crystal	space group	theory	interband ε2 at 0.5 eV
NbK	P63/mmc	ML-DFT-r2SCAN	29.0